Output of a DFT surrogate for known or invented materials

an ML model of a learned potential predicts that Al0.71Si0.29O0.964N0.454 glass has a density of 2.89 g/cm³.
an ML model of a learned potential gives a-SiO2–La2O3–MgO (80.4 mol% SiO2, 11.7 mol% La2O3, 7.8 mol% MgO) a density of 3.19 g/cm³.
an ML model of a learned potential predicts that As39Sb9Se52 glass has a density of 4.46 g/cm³.
an ML model of a learned potential predicts that amorphous Sb13Te87 has a density of 6.04 g/cm³.
an ML model of a learned potential gives amorphous La71Si29 oxide a density of 5.35 g/cm³.
an ML model of a learned potential predicts that Si0.6Sr0.18Ti0.14Mg0.08O1.202N0.359 glass has a density of 3.12 g/cm³.
an ML model of a learned potential gives Ga6Ge16As33S45 glass a density of 3.48 g/cm³.
an ML model of a learned potential predicts that Si0.67Sc0.21La0.07Sr0.05O0.962N0.565 glass has a density of 3.32 g/cm³.
an ML model of a learned potential gives As44Se25S31 glass a density of 3.61 g/cm³.
an ML model of a learned potential gives As43Se11S46 glass a density of 3.28 g/cm³.
an ML model of a learned potential gives amorphous Si74Al26 oxynitride with 40% N a density of 2.72 g/cm³.
an ML model of a learned potential predicts that Ga19Mg9As10S62 glass has a density of 2.94 g/cm³.
an ML model of a learned potential gives Sb31Te63Se6 glass a density of 6.01 g/cm³.
an ML model of a learned potential gives amorphous Ta56Mg44 oxynitride with 39% N a density of 6.09 g/cm³.
an ML model of a learned potential predicts that amorphous Ge18As14S29Se39 has a density of 3.42 g/cm³.
an ML model of a learned potential gives (SiO2)0.844(Ta2O5)0.11(Y2O3)0.046 glass a density of 3.35 g/cm³.